These calculated values have been blurred a little, so none is exact

alpha-quartz SiO2, P_Si-V_Si pair / approximate HSE06 (remark: P_Si–v_Si(-1) has rearranged away from the named sites; the host may rearrange around P_Si–v_Si(-1)) / 0/-1 charge-state transition energy above the VBM 2.83 eV